# Properties predicted by machine learning for possibly hypothetical materials

## F-43m ZnTe(110) on Fm-3m Mg2Sn(110), fit 4
ML-r²SCAN+rVV10 with HSE06 band edges results
VBO (ZnTe − Mg₂Sn): -1.25 eV

## GaAl₇Sb₈ [F4̄3m, No. 216]
ML-r²SCAN+rVV10 results
shear elastic modulus: 32.1 GPa

## Ti₃O₄ [I4/mmm, No. 139]
ML-GGA-PBEsol results
shear elastic modulus: 116 GPa

## Pm-3m LuMg(100) on Pbcn CaB2O4(001)
ML-r²SCAN+rVV10 results
remark: this method failed a lab check
ideal work of separation (W_sep): 0.81 J m-2